Machine-learning estimates, not calculations

{"compound": "GeO2", "space_group": "P3121", "system": "As migration by the interstitial mechanism, α-quartz, charge +5", "method": "estimated r2SCAN", "migration barrier [eV]": 1.47}